formula & symmetry & method & ρ(300 K) [μΩ-cm] \\
\hline
BSe4Ge3Te4 & P-42m & ML-r²SCAN & 63 \\
LaIr2Al9 & I41/amd & ML-r²SCAN & 69 \\
Y6Ni2Sb & Immm & ML-PBEsol + SOC & 215 \\
MoRh6Pd & P-6m2 & ML-PBEsol & 20 \\